Estimates for ideal, clean interfaces

BaZnF4(010) with a cubic La(110) overlayer; ML-r2SCAN+rVV10 (remark: this method failed a lab check: work of separation); work of separation W_sep 0.78 J/m2
YGe(010) with a Ru(10-10) overlayer; ML-r2SCAN+rVV10; work of separation W_sep 4.1 J/m2
K2Se(111) with an ilmenite-type CaSnO3(0001) overlayer; ML-r2SCAN+rVV10; work of separation W_sep 1.17 J/m2
PtIn2(110) with a cubic TaN(100) overlayer; ML-r2SCAN+rVV10; work of separation W_sep 1.68 J/m2